At the ML-r2SCAN+rVV10 with HSE06 band edges level, cubic MgS (100) grown on cubic BaSnO₃ (110), lattice match 2 shows a band offset VBM(MgS) − VBM(BaSnO₃) of 2.0 eV.